Students should remember that Ba2LiGaSe4 [P21/m] has an ML-estimated band gap energy of 2.41 eV.

ordered Mg0.5Hg0.5Se? ML-estimated band gap is 1.61 eV.

O7TeWZr, ML-estimated forbidden gap: 3.30 electron-volts (RT)

Chapter 3 focuses on Cd3BiSe4Br, with an ML-estimated bandgap of 1.60 electronvolts.

One useful number: Yb0.05Ho0.95CrTeO6 has an ML-estimated bandgap of 3.0 eV.

> what's the room-temperature ML-estimated energy gap of Mo7ScCs2Br6F14?
2.0 electron-volts